## AgSnVO5 (R-3, rhombohedral)
ML-r2SCAN, without spin-orbit coupling, over all directions results
mean electron mass: 1.7 electron masses

## BaAuSbTe3 (P21/m, monoclinic)
ML-r2SCAN+rVV10 results
mean electron mass: 0.26 electron masses